This document contains no calculations or measurements, only machine-learned estimates of what each named method would give. Some random noise has been added.

Entry for the Sb(0001)/ζ-Fe2N-type W2C(111) junction incorporating H impurities at 1.2e15 cm⁻² (remark: this method has passed no lab check, and failed one on pairs that react): ML-estimated r2SCAN+rVV10 relaxed separation work = 0.6 J/m².
The short answer is that the ML-estimated HSE06 defect binding energy (pair and separate parts all uncharged, positive means bound) for the Co_i defect and the Pd_i defect on neighbouring sites in Si is 1.1 eV.
For B occupying one Ge site at the Au/Ge(111) interface (remark: an idealized interface), the ML-estimated r2SCAN minimum segregation energy (interface minus semiconductor interior, at the most favourable site) is 0.2 eV.
Question: For MgF2(100) (rutile structure) covered first with H impurities at 1.3e15 cm⁻² and then with Ga(010) (remark: this method failed a lab check: a work of adhesion's change between two substrates), what is the relaxed interfacial work of separation in ML-estimated r2SCAN+rVV10? Answer: 0.42 J/m2.
The ML-estimated r2SCAN+rVV10 data give the relaxed work of separation (cost per unit area of detaching the film, with the impurity on the more favourable face) for an overlayer of Rh(001) on Ti2N(111) (anti-rutile structure) with C at 3/4 monolayer coverage at the buried interface (remark: this method has passed no lab check, and failed one on pairs that react) as 3.6 J/m².
For a system consisting of a dopant-vacancy complex of composition TeSeV in Ge, the ML-estimated HSE06 cluster binding energy (isolated neutral vacancy and dopants minus the neutral cluster) is 4.8 eV.
Result for an interface holding an amount of Cl equivalent to 0.17 ML between Cu(001) and HfO2(110) (polar orthorhombic hafnia structure) (remark: this method failed a lab check: a work of adhesion's change between two substrates), ML-estimated r2SCAN+rVV10 level, film-substrate work of separation (including relaxation, with the impurity remaining on the surface where it is more stable): 0.5 J/m².
According to ML-estimated r2SCAN, the segregation energy (final minus initial energy as the dopant leaves the semiconductor interior for the best interface site) for one Cl atom in an interstitial position in the interfacial region of Pt3Si (cementite type)/SiGe(110) (remark: an idealized interface) equals -3.8 eV.
